Approximate values from a learned model for known or invented materials:

Sr2Cu(PO4)2 (C2/m), (001) surface; ML-DFT-r2SCAN; estimated gap at face: 1.78 eV
Mg2CoAgN (P-4); ML-DFT-r2SCAN; largest spin moment within a sphere: 1.30 μB
MgBr2(0001) (P-3m1) on a MgB7(010) (Imma) substrate; ML-r2SCAN+rVV10 with HSE06 band edges; conduction offset (film less substrate): -0.38 eV
AgBiF8Ni2 (I422); ML-r2SCAN and HSE06; strongest infrared line's intensity: 950 km/mol
Al12As2Te13Zn (Cm); ML-r2SCAN+rVV10; density: 4.33 g/cm³
Ag2Ni9Ti3Zn4 (P-1); ML-DFT-r2SCAN; absorption of a small sphere in water (700 to 1350 nm): 4.06 μm²/μm³
Mg6Ti3Co2Te3O20 (Pmm2); ML-r2SCAN+rVV10; net magnetic moment: 0.000 μB/atom
melt-quenched amorphous hafnium barium zirconium oxide (Hf0.53Ba0.29Zr0.18O1.71); ML-r2SCAN with HSE06's shift (remark: a learned potential made the glass; this method failed a lab check); refractive index at 633 nm: 1.979